Estimates for ideal, clean interfaces

## Fd-3m C(111) on R-3m KLaTe2(0001)
ML-r²SCAN+rVV10 results
work of separation per unit area: 0.79 J/m²

## VNi₃(001) grown on ThTe(100)
ML-r²SCAN+rVV10 results
work of separation per unit area: 4.21 J/m²

## CuZn(110) on Ti-ended Ti2SnC(0001) (211 MAX structure)
ML-r²SCAN+rVV10 results
remark: this method has passed no lab check, and failed one on pairs that react
interface separation energy: 3.8 J/m²

## MnIr(112) grown on Ir₂P(111)
ML-r²SCAN+rVV10 results
work of separation per unit area: 4 J/m²

## Ta(111) grown on ZnSe(111)B
ML-r²SCAN+rVV10 results
remark: this method failed a lab check: work of separation
work of separation per unit area: 2.36 J/m²

## ScAlN₂(010) [wurtzite (10-10)] grown on Ca₄P₂O(001)
ML-r²SCAN+rVV10 results
work of separation per unit area: 1.22 J/m²

## interface between CoAl(110) and LiGaO₂(100) (β-NaFeO2 structure)
ML-r²SCAN+rVV10 results
remark: this method failed a lab check: a work of adhesion's change between two substrates
interface separation energy: 1.98 J/m²

## LaNi₂(111) grown on ErMg(100)
ML-r²SCAN+rVV10 results
work of separation per unit area: 2.37 J/m²

## Pm-3m FeNi3(110) on P42/mnm IrO2(100)
ML-r²SCAN+rVV10 results
work of separation per unit area: 3.42 J/m²

## ScAlN₂(110) [wurtzite (10-10)] grown on SrCN₂(01-12)
ML-r²SCAN+rVV10 results
work of separation per unit area: 1.26 J/m²

## P63/mmc Tl(10-11) on Immm V3B4(001)
ML-r²SCAN+rVV10 results
work of separation per unit area: 2.24 J/m²

## InGaSb₂(100) [zincblende (110)] grown on CdF₂(110)
ML-r²SCAN+rVV10 results
work of separation per unit area: 0.63 J/m²

## CoCr₂O₄(100) grown on SnF₃(100)
ML-r²SCAN+rVV10 results
work of separation per unit area: 1.46 J/m²

## CuAl₂(211) grown on Bi(01-12)
ML-r²SCAN+rVV10 results
work of separation per unit area: 1.13 J/m²

## CrB₄(101) grown on Pt(100)
ML-r²SCAN+rVV10 results
work of separation per unit area: 4.43 J/m²

## interface between RuAl(110) and LaGaO₃(120) (orthorhombic perovskite structure)
ML-r²SCAN+rVV10 results
remark: this method failed a lab check: a work of adhesion's change between two substrates
interface separation energy: 1.66 J/m²